ordered SnSe<sub>0.875</sub>S<sub>0.125</sub>(001) (P-1), from the bulk band edges / ML-r2SCAN+rVV10 / IP 4.7 eV
Bi<sub>3</sub>VO<sub>7</sub>(001) (P-1), from the bulk band edges / ML-hybrid DFT (HSE06) / IP 6.9 eV
KNbPt<sub>3</sub>O<sub>8</sub>F<sub>2</sub>(010) (Fmm2), from the bulk band edges / ML-DFT (r2SCAN) / IP 5.3 eV
La<sub>3</sub>AgGeS<sub>7</sub>(10-10) (P6<sub>3</sub>), from the bulk band edges / ML-hybrid DFT (HSE06) / IP 6.0 eV
Sr<sub>2</sub>HfO<sub>4</sub>(112) (I4<sub>1</sub>/acd), from the bulk band edges / ML-hybrid DFT (HSE06) / IP 5.0 eV
Cd5Te4S (P3m1), (11-20) surface, from the bulk band edges / ML-hybrid DFT (HSE06) / IP 5.6 eV
SrAg<sub>2</sub>SiO<sub>4</sub>(010) (I222), from the bulk band edges / ML-r2SCAN+rVV10 / IP 5.2 eV
HgP<sub>2</sub>(101) (P2<sub>1</sub>/c), from the bulk band edges / ML-DFT (r2SCAN) / IP 4.7 eV
Ca<sub>3</sub>FeO<sub>4</sub>(112) (Pmmm), from the bulk band edges / ML-hybrid DFT (HSE06) / IP 3.7 eV
Sr<sub>2</sub>GeO<sub>4</sub>(011) (P2), from the bulk band edges / ML-DFT (r2SCAN) / IP 5.8 eV
GeAs<sub>2</sub>Te<sub>4</sub>(10-110) (R-3m), from the bulk band edges / ML-hybrid DFT (HSE06) / IP 4.7 eV
orthorhombic RbLi2BO3 (Pnma), (101) surface plane, from the bulk band edges / ML-hybrid DFT (HSE06) / IP 5.0 eV
Rb3Cu2Cl7 (Ccce), (001) surface, from the bulk band edges / ML-hybrid DFT (HSE06) / IP 7.5 eV
AuInMoS<sub>4</sub>(100) (P2<sub>1</sub>/c), from the bulk band edges / ML-DFT (r2SCAN) / IP 5.8 eV
La<sub>8</sub>H<sub>24</sub>Cl<sub>4</sub>N<sub>2</sub>Ca(100) (Cmc2<sub>1</sub>), from the bulk band edges / ML-hybrid DFT (HSE06) / IP 4.8 eV
Ba3TeO6 (R-3), (0001) surface, from the bulk band edges / ML-DFT (r2SCAN) / IP 3.5 eV
YMoO4 (I41/a), (001) surface, from the bulk band edges / ML-hybrid DFT (HSE06) / IP 5.7 eV
AgZnZr<sub>2</sub>Br<sub>11</sub>(100) (C2/m), from the bulk band edges / ML-hybrid DFT (HSE06) / IP 7.1 eV
ZnY<sub>2</sub>O<sub>4</sub>(100) (Pnma), from the bulk band edges / ML-DFT (r2SCAN) / IP 5.7 eV
KIn(SO4)2 (P-3m1), (01-14) surface, from the bulk band edges / ML-hybrid DFT (HSE06) / IP 9.1 eV
Sr<sub>2</sub>ZnHfSe<sub>5</sub>(100) (Cmc2<sub>1</sub>), from the bulk band edges / ML-hybrid DFT (HSE06) / IP 5.4 eV
C14H12ClNO (Pc), (210) surface, from the bulk band edges / ML-DFT (r2SCAN) / IP 5.6 eV
SrCu<sub>2</sub>GeS<sub>4</sub>(0001) (P3<sub>1</sub>21), from the bulk band edges / ML-hybrid DFT (HSE06) / IP 4.5 eV
GeS<sub>2</sub>(111) (P2<sub>1</sub>/c), from the bulk band edges / ML-hybrid DFT (HSE06) / IP 7.2 eV
ordered GeTe<sub>0.5</sub>Se<sub>0.5</sub>(100) (P2<sub>1</sub>/m), from the bulk band edges / ML-r2SCAN+rVV10 / IP 4.4 eV
HgGa<sub>2</sub>O<sub>4</sub>(0001) (R-3), from the bulk band edges / ML-DFT (r2SCAN) / IP 7.2 eV
Sr3Mo2O9 (C2/c), (10-2) surface, from the bulk band edges / ML-hybrid DFT (HSE06) / IP 7.5 eV
Zr6H6CuN8O4 (P21/c), (10-2) surface, from the bulk band edges / ML-hybrid DFT (HSE06) / IP 5.3 eV
Li2V2SeS3 (P3m1), (11-20) surface, from the bulk band edges / ML-hybrid DFT (HSE06) / IP 5.4 eV
PdTeO<sub>4</sub>(11-1) (C2/c), from the bulk band edges / ML-DFT (r2SCAN) / IP 6.7 eV
CrPSe3 (Pnma), (101) surface, from the bulk band edges / ML-hybrid DFT (HSE06) / IP 5.2 eV
Ba<sub>2</sub>PtO<sub>3</sub>(001) (Immm), from the bulk band edges / ML-DFT (r2SCAN) / IP 2.0 eV